Estimated by a model fitted to DFT

cubic TaN(100)/rhombohedral KLaS<sub>2</sub>(10-14) interface by surrogate r2SCAN+rVV10 (remark: this method failed a lab check: work of separation) -> work of separation 0.78 J m⁻²
kesterite-type Cu<sub>2</sub>ZnSnS<sub>4</sub>(001)/rhombohedral NaLuS<sub>2</sub>(10-14) interface by surrogate r2SCAN+rVV10 -> work of separation 1.03 J m⁻²
cubic Mg<sub>3</sub>NF<sub>3</sub>(100)/orthorhombic SiSe<sub>2</sub>(010) interface by surrogate r2SCAN+rVV10 -> work of separation 0.35 J m⁻²
orthorhombic BaAu<sub>2</sub>P<sub>4</sub>(001)/orthorhombic YF<sub>3</sub>(010) interface by surrogate r2SCAN+rVV10 -> work of separation 0.29 J m⁻²
tetragonal TaO<sub>2</sub>(100)/cubic Mo<sub>3</sub>Ga(110) interface by surrogate r2SCAN+rVV10 -> work of separation 2.4 J m⁻²
Pm-3m VIr3(111) on P-421m BaTe3(100) by surrogate r2SCAN+rVV10 (remark: this method failed a lab check: work of separation) -> work of separation 2.05 J m⁻²
MnP-structured NiGe(011)–Cd(0001) interface by surrogate r2SCAN+rVV10 (remark: this method has passed no lab check, and failed one on pairs that react) -> work of separation 1.41 J m⁻²
C(001) (diamond type)–Ru(0001) interface by surrogate r2SCAN+rVV10 (remark: this method failed its lab check) -> work of separation 3.98 J m⁻²